Output of a DFT surrogate (not calculations):

TaS$_{2}$–1L PdSe$_{2}$ interface by ML-r2SCAN+rVV10 with HSE06 band edges (remark: this method failed a lab check) → n-type barrier height 1.82 eV